Estimated by a model fitted to DFT

[ML-predicted HSE06] wurtzite GaN (space group P63mc), In_Ga substitution paired with P substituting for Ga: association energy for In_Ga(0) + P_Ga(0) → In_Ga–P_Ga(0) = 0.26 eV